compound & symmetry & theory & surface energy [J/m²] \\
\hline
(011) Sc4Mn2FeO8 surface & P222, No. 16 & ML-DFT-r2SCAN & 1.24 \\